Formula  Method  Remark  Schottky barrier height for electrons [eV]
film of PdSi on AlN(000-1)  ML-r²SCAN with HSE06 band edges  this method failed a lab check  2.29
film of YIr on 6H-SiC(000-1)  ML-r²SCAN with HSE06 band edges  this method failed a lab check  1.57
film of MoIr on InAs(001)  ML-r²SCAN with HSE06 band edges  this method failed a lab check  -0.31
film of Ta on GaN(0001)  ML-r²SCAN with HSE06 band edges  this method failed a lab check  0.58
RhGa on Si(001), with segregated Er  ML-r²SCAN with HSE06 band edges  this method failed a lab check; 4f levels left out  0.50
Ti2Pd3 on N-terminated diamond(110)  ML-r²SCAN with HSE06 band edges  this method failed a lab check  2.58
VCoSi on AlAs(001)  ML-r²SCAN with HSE06 band edges  this method failed a lab check  0.99
film of EuSi2 on Si(001), with Te segregated at the interface  ML-r²SCAN with HSE06 band edges  this method failed a lab check  0.48
film of La2Sn5 on AlN(000-1)  ML-r²SCAN with HSE06 band edges  this method failed a lab check  2.97
ZrPd3 on 3C-SiC(001)  ML-r²SCAN with HSE06 band edges  this method failed a lab check  0.69
ZrN on InAlAs2(001)  ML-r²SCAN with HSE06 band edges  this method failed a lab check  0.62
film of FeSn on SiGe(110)  ML-r²SCAN with HSE06 band edges  this method failed a lab check  0.64
film of Ti5Si3 on GaN(000-1)  ML-r²SCAN with HSE06 band edges  this method failed a lab check  0.80
film of Cd on ZnO(0001)  ML-r²SCAN with HSE06 band edges  this method failed a lab check  -0.32
film of NbRh on SiGe(110)  ML-r²SCAN with HSE06 band edges  this method failed a lab check  0.70
film of MgIn on CdSe(0001)  ML-r²SCAN with HSE06 band edges  this method failed a lab check  -0.39